Crystal & Space group & System & Theory & Median MFP of heat-carrying phonons [nm] \\
\hline
W$_{2}$VMg$_{2}$Sr$_{2}$N$_{9}$ & P2$_{1}$ & at 300 K & ML-r2SCAN & 45 \\
HfP$_{2}$O$_{6}$F$_{2}$ & P$\bar{3}$ & at 300 K & ML-r2SCAN+rVV10 & 18 \\
potassium tetrachlorozincate & Pna2$_{1}$ & at 300 K & ML-r2SCAN+rVV10 & 6 \\
ZnAl$_{2}$Y$_{2}$Ge$_{2}$O$_{10}$ & P$\bar{1}$ & at 300 K & ML-r2SCAN & 45 \\
HgCdSe2 & P-4m2 & at 300 K & ML-r2SCAN+rVV10 & 4 \\
Sr2AlZn4P5 & P-3m1 & at 300 K & ML-r2SCAN & 36 \\
AgCu(SeO4)2 & P-1 & at 300 K & ML-r2SCAN & 13 \\
Tb$_{4}$Na$_{5}$Si$_{4}$O$_{16}$H & I$\bar{4}$ & at 300 K & ML-r2SCAN & 18 \\
Ca2YPu2MnO11 & Cmc21 & at 300 K & ML-r2SCAN+U & 20 \\
As$_{4}$In$_{2}$S$_{9}$ & P$\bar{3}$c1 & at 300 K & ML-r2SCAN+rVV10 & 15 \\
thorium rhodium antimonide (ThRhSb) & F$\bar{4}$3m & at 300 K & ML-r2SCAN+rVV10 & 16 \\
VCs$_{2}$Cl$_{5}$F & I4mm & at 300 K & ML-r2SCAN+U & 10 \\
CaZnPHS2O2 & Cm & at 300 K & ML-r2SCAN & 22 \\
CeTi3O8 & P1 & at 300 K & ML-r2SCAN & 13 \\
barium orthoplumbate & Pbam & at 300 K & ML-r2SCAN & 29 \\
Ac$_{2}$O$_{4}$ & C2/m & at 300 K & ML-r2SCAN & 36 \\
lutetium erbium oxide (LuErO$_{3}$) & Pnma & at 300 K & ML-r2SCAN & 9 \\
CdIn2SnAs4 & I-42m & at 300 K & ML-r2SCAN+rVV10 & 309 \\
yttrium hafnium niobium oxide (YHfNbO$_{6}$) & P2/c & at 300 K & ML-r2SCAN+U & 32 \\
OsAsS & Pnma & at 300 K & ML-r2SCAN & 132 \\
ordered Bi$_{2}$Te$_{1.5}$S$_{1.5}$ & R3m & at 300 K & ML-r2SCAN+rVV10 & 36 \\
manganese nickel tin oxide (Mn$_{16}$Ni$_{2}$SnO$_{24}$) & P$\bar{6}$2m & at 300 K & ML-r2SCAN+U & 46 \\
nickel scandium titanium oxide (NiSc$_{2}$TiO$_{6}$) & R3 & at 300 K & ML-r2SCAN & 65 \\
rubidium beryllium gold sulfide (RbBeAuS$_{2}$) & Pcca & at 300 K & ML-r2SCAN+rVV10 & 5 \\